Approximate values: calculated results with some random noise added.

Next is HfSe3 on PbI2 (remark: this method failed a lab check: barrier for holes), where approximate r2SCAN+rVV10 with HSE06 band edges puts the barrier height for holes going from PbI2 to HfSe3 at -0.92 eV.
For the Mo0.25W0.75Te2/MoTe2 vdW heterojunction (remark: this method failed a lab check: barrier for holes), the barrier height for holes going from MoTe2 to Mo0.25W0.75Te2 expected from approximate r2SCAN+rVV10 with HSE06 band edges is about -0.23 eV.
Next is the MoTeS/HfS2 vdW heterojunction (remark: this method failed a lab check: barrier for holes), where approximate r2SCAN+rVV10 with HSE06 band edges puts the barrier height for holes going from HfS2 to MoTeS at about -0.52 eV.
Property: barrier height for holes going from ZrSe3 to LaOCl; system: the LaOCl/ZrSe3 vdW heterojunction (remark: this method failed a lab check: barrier for holes); approximate r2SCAN+rVV10 with HSE06 band edges value: 2.5 eV.
Question: For the GaGeTe/SnSe2 vdW heterojunction (remark: unreliable, as it has next to no gap; this method failed a lab check: barrier for holes), what is the barrier height for holes going from SnSe2 to GaGeTe in approximate r2SCAN+rVV10 with HSE06 band edges? Answer: about -1.03 eV.
The short answer is that the approximate r2SCAN+rVV10 with HSE06 band edges barrier height for holes going from HfNBr to WSTe for the WSTe/HfNBr vdW heterojunction (remark: this method failed a lab check: barrier for holes) is about -2.52 eV.
For reference, the approximate r2SCAN+rVV10 with HSE06 band edges barrier height for holes going from phosphorene to ZrNCl for the ZrNCl/phosphorene vdW heterojunction (remark: this method failed a lab check: barrier for holes) is 2.02 eV.
For the HfSSe/Sb2Te3 vdW heterojunction (remark: this method failed a lab check: barrier for holes), we find the approximate r2SCAN+rVV10 with HSE06 band edges barrier height for holes going from Sb2Te3 to HfSSe to be about 0.75 eV.
With the approximate r2SCAN+rVV10 with HSE06 band edges functional, the barrier height for holes going from WSTe to ZrSeS for ZrSeS on WSTe (remark: unreliable, as it has next to no gap; this method failed a lab check: barrier for holes) works out to about 0.74 eV.
Approximate r2SCAN+rVV10 with HSE06 band edges puts the barrier height for holes going from BiI3 to MoS2 for the MoS2/BiI3 vdW heterojunction (remark: this method failed a lab check: barrier for holes) at about -0.40 eV.
Turning to the MoSe2/BiTeBr vdW heterojunction (remark: this method failed a lab check: barrier for holes), the approximate r2SCAN+rVV10 with HSE06 band edges barrier height for holes going from BiTeBr to MoSe2 amounts to about -1.59 eV.
This section concerns the MoO3/HfSe3 vdW heterojunction (remark: unreliable, as it has next to no gap; this method failed a lab check: barrier for holes), whose barrier height for holes going from HfSe3 to MoO3 in approximate r2SCAN+rVV10 with HSE06 band edges is 2.7 eV.
The approximate r2SCAN+rVV10 with HSE06 band edges functional places the barrier height for holes going from ZrNBr to PbO for PbO on ZrNBr (remark: this method failed a lab check: barrier for holes) at about -1.87 eV.
Going by approximate r2SCAN+rVV10 with HSE06 band edges, the barrier height for holes going from ZrSeS to MoSeTe for the MoSeTe/ZrSeS vdW heterojunction (remark: unreliable, as it has next to no gap; this method failed a lab check: barrier for holes) should be about -1.48 eV.
Going by approximate r2SCAN+rVV10 with HSE06 band edges, the barrier height for holes going from Cu2WS4 to CdI2 for the CdI2/Cu2WS4 vdW heterojunction (remark: this method failed a lab check: barrier for holes) should be about 0.4 eV.
